Predictions of a model fitted to DFT for known or invented materials

crystal, symmetry, case, theory, remark, result
La3Au3Bi4, I-43d, temperature: 300, ML-r2SCAN, -, "average lattice thermal conductivity κL at 300 K without isotope scattering (Boltzmann transport equation, r2SCAN) 1.4 W/(m K)"
"AgMn/a-HfO₂, interfacial oxygen 4.5 nm⁻²", -, -, ML-r2SCAN, a learned potential made the glass, unrelaxed W_sep 2.5 J m-2
"I4̄ Cu₂ZnSnSe₄(100) deposited on P2/c YTaO₄(001), lattice match 2", -, -, ML-r2SCAN+rVV10 with HSE06 band edges, -, VBM of Cu₂ZnSnSe₄ relative to YTaO₄ 3.4 eV
film of F4̄3m AlP(110) on R3̄m Sb(0001), -, -, ML-r2SCAN+rVV10, this method failed a lab check, ideal work of separation (W_sep) 0.4 J m-2
ScMgRh, Cmmm, -, ML-r2SCAN, -, estimated energy band gap 0.0 eV
β-Al₁.₅Ga₀.₅O₃/β-Al₀.₅In₀.₂₅Ga₁.₂₅O₃ interface grown on β-Al₀.₂₅Ga₁.₇₅O₃(001), -, -, an ML model of a dielectric-dependent hybrid + SOC, this method failed a lab check, CBM of β-Al₀.₅In₀.₂₅Ga₁.₂₅O₃ relative to β-Al₁.₅Ga₀.₅O₃ -1.1 eV
CuZn(110) on Sn-ended CaSnO3(010) (orthorhombic perovskite structure), -, -, ML-r2SCAN+rVV10 with HSE06 band edges, -, n-type SBH 1.3 eV
Mo₅Rh₃Pt₇, I4mm, -, ML-r2SCAN, -, ΔEf -0.3 eV/atom
Sr₂AgRhO₆, C2, -, ML-HSE06, -, estimated energy band gap 1.0 eV
Ca, Im-3m, dilute Ag solute, ML-r2SCAN, -, solution energy relative to the elemental solute 0.1 eV
cooperite (platinum(II) sulfide), -, at 300 K, ML-r2SCAN, -, isotopically pure κph 80 W/(m K)
KCuS, Pnma, hydrogen interstitial, ML-r2SCAN+rVV10 with HSE06 band edges, further charges may be stable, (0/−) level relative to the valence band maximum 1.7 eV
YZnGa₅Ir₆, P3̄, -, ML-r2SCAN, -, Drude plasma frequency 3.8 eV
AgSbF4, I41md, -, ML-r2SCAN, -, estimated energy band gap 3.1 eV
RbLu3F10, Fm-3m, -, ML-r2SCAN, -, optical permittivity ε_opt 2.3
GeSiAsS, P3m1, -, ML-r2SCAN and r2SCAN+rVV10, -, static dielectric constant 10
Sr₄Ir₃Sn, Pmm2, -, "ML-r2SCAN, quasi-harmonic to first order", -, direction-averaged linear expansion coefficient αL(300 K) computed with the r2SCAN functional 12 ppm/°C
Mn7Ru, Fm-3m, -, ML-r2SCAN, -, mean linear CTE at 300 K 13 ppm/°C
molybdenum trioxide, P2₁3, -, "ML-r2SCAN, with HSE06's ε∞", -, static dielectric constant 16
Tl₂OsI₂Cl₄, C2/m, -, ML-HSE06, -, estimated energy band gap 1.2 eV
LiCo₅O₈, Pmc2₁, -, ML-r2SCAN, -, estimated energy band gap 1.0 eV
Rb₂KAgO₂ (211), Pnnm, from the bulk band edges, ML-HSE06, -, IP 3.4 eV
non-crystalline Ge₂₂P₁₈Ga₆₀, -, -, ML-r2SCAN+rVV10, a learned potential made the glass, tensile modulus 82 GPa
CdSn₂Hg₃Se₈, Cmmm, -, "ML-r2SCAN, quasi-harmonic to first order", -, direction-averaged linear expansion coefficient αL(300 K) computed with the r2SCAN functional 10 ppm/°C